Machine-learning estimates, not calculations

Calculations on cubic gold(110) on top of tetragonal molybdenum dioxide (100) with ML-predicted r2SCAN+rVV10 yield a W_sep of 0.7 J/m2.

Calculations on Cu(001) on Y2O3(110) (bixbyite structure) with ML-predicted r2SCAN+rVV10 (remark: this method failed a lab check: a work of adhesion's change between two substrates) yield a W_sep of 1.2 J/m2.

Calculations on P6/mmm CoSn(10-10) on P4/mmm CoPt(001) with ML-predicted r2SCAN+rVV10 yield a W_sep of 4 J/m2.

Calculations on orthorhombic rubidium tetrachlorozincate (001) on top of orthorhombic cadmium uranate (010) with ML-predicted r2SCAN+rVV10 yield a W_sep of 0.3 J/m2.

Calculations on hexagonal PtSb(10-10) on top of tetragonal Zr3Te(110) with ML-predicted r2SCAN+rVV10 yield a W_sep of 3.4 J/m2.

With ML-predicted r2SCAN+rVV10, we obtain for tetragonal molybdenum dioxide (101) on top of cubic lithium oxide (111) (remark: this method failed a lab check: work of separation) a W_sep of 1.3 J/m2.

Calculations on hexagonal Pt2Si3(10-10) on top of hexagonal Sc5Ge3(10-10) with ML-predicted r2SCAN+rVV10 yield a W_sep of 3 J/m2.

With ML-predicted r2SCAN+rVV10, we obtain for Pm-3m TiTc(110) on I4/mmm Ca4P2O(101) (remark: this method failed a lab check: work of separation) a W_sep of 1.9 J/m2.